Estimated by a model fitted to DFT

[surrogate HSE06] 4H-SiC (P63mc), complex of sodium in place of one carbon atom and a missing carbon atom: binding energy (positive if they attract) (Na_C(-2) + v_C(0) → Na_C–v_C(-2)) = 2.71 eV
[ML-predicted HSE06] α-quartz SiO2 (P3221), C on the Si site paired with a Li_i interstitial: fixed-charge binding energy for C_Si(0) + Li_i(0) → C_Si–Li_i(0) = 1.89 eV
[estimated HSE06] wurtzite GaN, Y_Ga substitutional defect directly beside the V_N defect: binding energy at E_F = mid-gap = 0.46 eV
[surrogate HSE06] HfZrO4 (Pc), K_Zr substitutional defect and Cd substituting for Hf on neighbouring sites, an ordered alloy: complex binding energy with E_F at the conduction band's bottom = -0.64 eV
[ML-HSE06] w-AlN, Ti at a site normally held by Al immediately neighbouring substitutional Na on the Al site: binding energy with the Fermi level at mid-gap = 1.38 eV
[estimated HSE06] monoclinic ZrO2, P replacing an O atom paired with a Ta atom occupying a Zr site: charge-conserving binding energy for P_O(+7) + Ta_Zr(+1) → P_O–Ta_Zr(+8) = -1 eV
[ML-estimated HSE06] ferroelectric orthorhombic HfO2, single O interstitial and the B-on-Hf substitution on neighbouring sites: binding energy (attraction positive) for B_Hf(0) + O_i(+1) → B_Hf–O_i(+1) = 2 eV
[ML-predicted HSE06] hexagonal La2O3, In substituting for La beside C on the La site: energy lowering upon pairing, C_La(+2) + In_La(0) → C_La–In_La(+2) = 0.56 eV
[surrogate HSE06] diamond cubic Si, first-neighbour pair formed by Pd at a site normally held by Si and As substituting for Si: fixed-charge binding energy (q = -1) = 0.89 eV
[ML-predicted HSE06] beta-Si3N4 (P63/m), Ge_Si-Y_Si pair: Fermi-level-dependent binding energy at mid-gap = -0.05 eV
[ML-estimated HSE06] bixbyite In2O3, single Fe interstitial and the N-on-O substitution side by side: energy released by the reaction N_O(0) + Fe_i(+2) → N_O–Fe_i(+2) = 1 eV
[ML-predicted HSE06] C (Fd-3m), Sb_C substitution paired with Sn in place of one C atom: defect-pair binding energy for Sb_C(+1) + Sn_C(0) + 2 e⁻ → Sb_C–Sn_C(-1) = -3.05 eV
[ML-estimated HSE06] zinc-blende SiGe (F-43m), P on Ge's site next to interstitial Cu, an ordered alloy: pair binding energy for a Fermi level at the conduction band's bottom = 0.74 eV
[surrogate HSE06] bulk hexagonal BN, As on B's site next to Cu on B's site: pair binding energy (As_B(0) + Cu_B(-2) → As_B–Cu_B(-2)) = 0.55 eV
[estimated HSE06] rutile GeO2 (P42/mnm), Cu_Ge substitutional defect and a single F interstitial side by side: binding energy for Cu_Ge(-1) + F_i(-1) → Cu_Ge–F_i(-2) = 0.74 eV
[ML-predicted HSE06] zinc-blende GaP, Be substituting for Ga and the La-on-Ga substitution side by side: equilibrium binding energy at the valence band's top = 0.25 eV
[ML-predicted HSE06] wurtzite ZnO, Cr_i interstitial beside lithium substituting for zinc: pair binding energy (Li_Zn(-1) + Cr_i(+3) → Li_Zn–Cr_i(+2)) = 2.36 eV
[surrogate HSE06] InGaZnO4 (P2/m), As_O substitution next to Hf on the In site, an ordered alloy: binding energy associated with As_O(-1) + Hf_In(+1) → As_O–Hf_In(0) = 0.46 eV
[surrogate HSE06] rutile SnO2 (P42/mnm), Si_Sn-V_Sn pair: binding energy (attraction positive) for Si_Sn(+1) + v_Sn(0) → Si_Sn–v_Sn(+1) = 1.54 eV
[ML-predicted HSE06] beta-Ga2O3 (C2/m), Al substituting for Ga paired with As replacing an O atom: binding energy for Al_Ga(0) + As_O(0) → Al_Ga–As_O(0) = -0.16 eV
[ML-predicted HSE06] α-Al2O3 (R-3c), 1NN complex of Cd substituting for Al with a vacant Al site: binding energy (Fermi level at the conduction band's bottom) = -0.94 eV
[ML-HSE06] ZB GaAs, 1NN complex of Ca substituting for Ga with the H interstitial: binding energy (positive if they attract) (Ca_Ga(-1) + H_i(+1) → Ca_Ga–H_i(0)) = 0.79 eV
[surrogate HSE06] cuprite Cu2O, nickel substituting for copper beside aluminum at a copper site: neutral-state association energy = 0.24 eV
[estimated HSE06] fluorite CeO2, P_O-Co_i complex: reaction energy gain for P_O(+3) + Co_i(+2) → P_O–Co_i(+5) = -0.22 eV